Estimated by a model fitted to DFT

P21/m TaSe3(10-2) on P21/m Ta2Se3(10-1) by ML-r²SCAN+rVV10 -> work of separation 0.5 J/m²
RuSi(110) on a Bi₂MgO₆(110) substrate by ML-r²SCAN+rVV10 -> work of separation 4.9 J/m²
cubic ZrO₂(111) on a CaSO₄(001) substrate by ML-r²SCAN+rVV10 -> work of separation 0.8 J/m²
TbHg(110) on a Zr(101̄1) substrate by ML-r²SCAN+rVV10 -> work of separation 2.7 J/m²
Co₂Si(101) on a monoclinic Ga₂O₃(100) substrate by ML-r²SCAN+rVV10 (remark: this method failed a lab check: work of separation) -> work of separation 1.3 J/m²
Cmcm LaRh(010) on F-43m CdSe(110) by ML-r²SCAN+rVV10 (remark: this method failed a lab check: work of separation) -> work of separation 1.3 J/m²
Hf₃Si₂(100) on a Pd₂B(101) substrate by ML-r²SCAN+rVV10 -> work of separation 3.8 J/m²
tetragonal MoO₂(101) on a CoAl(110) substrate by ML-r²SCAN+rVV10 -> work of separation 2.6 J/m²
Y₂C₃(110) on a SrRuO₃(100) substrate by ML-r²SCAN+rVV10 -> work of separation 3.3 J/m²
Ti₅Si₄(101) on a ZrC(100) substrate by ML-r²SCAN+rVV10 -> work of separation 2.5 J/m²
Pa-3 RuSe2(100) on F-43m GaSb(100) by ML-r²SCAN+rVV10 -> work of separation 1.4 J/m²
PtTe₂(0001) on a KDyS₂(0001) substrate by ML-r²SCAN+rVV10 (remark: this method failed a lab check: work of separation) -> work of separation 0.3 J/m²
Zr₃Te(100) on a ThOTe(001) substrate by ML-r²SCAN+rVV10 (remark: this method failed a lab check: work of separation) -> work of separation 1.2 J/m²
I4/m Nb5Se4(100) on I4/mmm MoSi2(101) by ML-r²SCAN+rVV10 -> work of separation 1.1 J/m²
P-31c Ti3O(0001) on P6/mmm AlB2(0001) by ML-r²SCAN+rVV10 -> work of separation 7.2 J/m²
CoPt(001) on a K₂Se₃(010) substrate by ML-r²SCAN+rVV10 (remark: this method failed a lab check: work of separation) -> work of separation 2.6 J/m²
Ba₃P₂O₈(0001) on an InSbS₃(001) substrate by ML-r²SCAN+rVV10 -> work of separation 0.3 J/m²
Ta₃AlC₂(0001) on an AlNbO₄(001) substrate by ML-r²SCAN+rVV10 (remark: this method failed a lab check: work of separation) -> work of separation 2 J/m²
Na₂HgO₂(001) on a CdBr₂(0001) substrate by ML-r²SCAN+rVV10 -> work of separation 0.2 J/m²
ZnWO₄(010) on a CaSb₂O₆(112̄0) substrate by ML-r²SCAN+rVV10 -> work of separation 1.4 J/m²
TmIn₃(111) on a NiTe₂(0001) substrate by ML-r²SCAN+rVV10 -> work of separation 1.2 J/m²
hexagonal GaN(0001)A on a Si(111) substrate by ML-r²SCAN+rVV10 -> work of separation 3.1 J/m²
InTe(100) on a MgF₂(101) substrate by ML-r²SCAN+rVV10 (remark: this method failed a lab check: work of separation) -> work of separation 0.4 J/m²
TiAl(101) in contact with Si₂N₂O(010) (sinoite type) by ML-r²SCAN+rVV10 (remark: this method failed its lab check) -> work of separation 2.6 J/m²
Ti₃AlC(110) on a bcc W(110) substrate by ML-r²SCAN+rVV10 -> work of separation 4.6 J/m²
ZrNi₃(101̄0) on a Mo₂N(100) substrate by ML-r²SCAN+rVV10 -> work of separation 3.9 J/m²
ZrSi(111) on a V₂B₃(010) substrate by ML-r²SCAN+rVV10 -> work of separation 3.5 J/m²
Ru₄Si₃(001) on a Pt(100) substrate by ML-r²SCAN+rVV10 -> work of separation 4.4 J/m²
TiO₂(110) [P4₂/mnm] on a ZnSnP₂(101) substrate by ML-r²SCAN+rVV10 -> work of separation 0.7 J/m²
Re(0001) on a MgAg(110) substrate by ML-r²SCAN+rVV10 -> work of separation 3 J/m²
Pd₄S(001) on a LuRh₂(110) substrate by ML-r²SCAN+rVV10 -> work of separation 4.1 J/m²
YCuS₂(100) on a CsF(100) substrate by ML-r²SCAN+rVV10 -> work of separation 0.4 J/m²